Approximate values from a learned model for possibly hypothetical materials (not simulated directly)

compound & functional & remark & work of separation W$_{sep}$ [J/m^2] \\
\hline
P63/mmc BN(0001) on Pna21 MgGeN2(010) & ML-r2SCAN+rVV10 & this method failed a lab check & 0.40 \\
film of InP (110) [F$\bar{4}$3m] on LaTaO$_{4}$ (011) [P2$_{1}$/c] & ML-r2SCAN+rVV10 & this method failed a lab check & 0.75 \\
film of Mg$_{2}$Ge (110) [Fm$\bar{3}$m] on Cu$_{3}$TaSe$_{4}$ (110) [P$\bar{4}$3m] & ML-r2SCAN+rVV10 & this method failed a lab check & 1.00 \\
film of LaTe (100) [Fm$\bar{3}$m] on Ca$_{3}$WO$_{6}$ (10$\bar{1}$) [P2$_{1}$/c] & ML-r2SCAN+rVV10 & this method failed a lab check & 1.25 \\